Estimated by a model fitted to DFT

Compound & Symmetry & Case & Theory & Remark & Result \\
\hline
2H-WS2 & P63/mmc & Se on S's site next to interstitial Ni & ML-estimated HSE06 & - & binding energy (positive if they attract) (Se_S(0) + Ni_i(+1) → Se_S–Ni_i(+1)) -0.09 eV \\
bixbyite In2O3 & Ia-3 & substitutional Zr on the In sublattice beside As replacing an In atom & ML-HSE06 & shallow levels aren't counted & ε(+3/+1) above the valence band maximum 1.94 eV \\
α-quartz SiO2 & P3221 & Sb_Si substitution beside an Al_Si substitution & ML-estimated HSE06 & - & stabilization energy of the pair in Al_Si(0) + Sb_Si(+1) → Al_Si–Sb_Si(+1) 0.31 eV \\
bixbyite Y2O3 & - & I_O-V_O pair carrying total charge +3 & ML-HSE06 & - & migration barrier 2.01 eV \\